Surrogate-model predictions

Compound; Theory; Remark; Work of separation [J m-2]
Im-3m Li(100) on Pnma Sr2Sn(100); ML-r²SCAN+rVV10; this method failed a lab check: work of separation; 0.83
Pm-3n V₃Si(110) grown on C2/m Sc₂Si₂O₇(010); ML-r²SCAN+rVV10; this method failed a lab check: work of separation; 2.14